| Compound | Space group | Case | Functional | Remark | Result |
|---|---|---|---|---|---|
| cubic AuLa | Pm$\bar{3}$m | - | ML-r2SCAN+rVV10 | - | formation energy -0.85 eV per atom |
| Y(0001)/Ta-terminated ε-TaN-structured TaN(0001) interface | - | - | ML-r2SCAN+rVV10 | this method failed a lab check | work of separation 3.87 J/m² |
| Zn2SSe | P3m1 | Al on Zn's site | ML-HSE06 | further charges may be stable | transition level above valence band (+1/0) 2.69 eV |
| non-crystalline Al$_{0.71}$Si$_{0.24}$Y$_{0.05}$O$_{1.478}$N$_{0.094}$ | - | - | ML-HSE06 | a learned potential made the glass | estimated gap with tail states 4.84 eV |
| amorphous SiO$_{2}$/HfO$_{2}$ with a mixed-oxide dipole layer (75% Ce, 25% Be) | - | - | ML-r²SCAN | a learned potential made the glass; this method failed a lab check; the HfO2 is largely crystalline | threshold shift -0.424 V |
| rhombohedral Sr$_{3}$N$_{2}$ (10$\bar{1}$0) surface | R$\bar{3}$c | from the bulk band edges | ML-HSE06 | - | ionization energy 2.86 eV |
| trigonal Cr$_{2}$C | P$\bar{3}$m1 | - | ML-r²SCAN | without LO-TO splitting | highest zone-center phonon 680 cm⁻¹ |
| trigonal BiCaFrCl$_{6}$ | P312 | - | ML-r2SCAN+rVV10 | - | electron effective mass 1.61 electron masses |
| monoclinic Cu$_{2}$IRb$_{2}$S$_{5}$ | Cm | neutral copper vacancy, Cu-rich | ML-r²SCAN | - | formation energy 0.83 eV |
| tetragonal ZnBaAsF | P4/nmm | - | ML-r2SCAN+rVV10 | - | bulk modulus 59 GPa |
| orthorhombic CuSeO$_{3}$ | Pbca | fluorine substituting for oxygen | ML-r2SCAN with HSE06 band edges | further charges may be stable | transition level above valence band (+1/0) 1.92 eV |
| Tb2CdTe4 | Fd-3m | - | ML-r²SCAN | - | hole mass 0.60 m_e |
| TaS$_{2}$(0001) [P6$_{3}$/mmc]/CuTe(001) [Pmmn] | - | - | ML-r2SCAN+rVV10 | this method failed a lab check | work of separation 0.34 J/m² |
| SrHfSi3O9 | P-6c2 | - | ML-r²SCAN | - | electronic permittivity by r2SCAN 2.77 |
| Pb4Hf3TiO12 | P1 | Ti on Hf's site | ML-DD-RSH-CAM | further charges may be stable | transition level above valence band (+1/0) 0.36 eV |
| AgCuZnNpTe4 | I-4 | Cu vacancy, in the growth that favours it most | ML-r2SCAN+rVV10 with HSE06 band edges | further charges may be stable | formation energy with Fermi level in mid gap -0.02 eV |
| monolayer ZrSe$_{3}$ on a Pd(111) electrode | - | - | ML-r2SCAN+rVV10 | - | unrelaxed work of separation 1.84 J/m² |
| a-Nb$_{0.5}$Tm$_{0.5}$O$_{1.71}$N$_{0.19}$/monolayer MoS$_{2}$ interface | - | - | ML-r2SCAN with hybrid band edges | a learned potential made the glass; this method failed a lab check; 4f levels left out | electron barrier 1.40 eV |
| non-crystalline Ta$_{28}$Si$_{17}$Se$_{55}$ | - | - | ML-r2SCAN with HSE06's shift | a learned potential made the glass; this method failed a lab check | estimated Tauc gap 1.95 eV |
| cubic TaLuB$_{4}$ | Fm$\bar{3}$m | - | ML-r²SCAN | - | plasma energy in r2SCAN 4.60 eV |
| KCdAsO4 | Pnma | - | ML-r²SCAN | - | electron effective mass 0.38 electron masses |
| orthorhombic Ga$_{2}$BaSe$_{4}$ | Fddd | - | ML-r2SCANh | - | static dielectric constant 9.2 |
| orthorhombic Ga$_{2}$In$_{2}$KSb$_{7}$ | Cmc2$_{1}$ | - | ML-r²SCAN | - | electronic permittivity by r2SCAN 15.3 |
| hexagonal AlYbO$_{3}$ | P6$_{3}$cm | - | an ML model of an optimally tuned hybrid with spin-orbit coupling | - | estimated band gap 5.58 eV |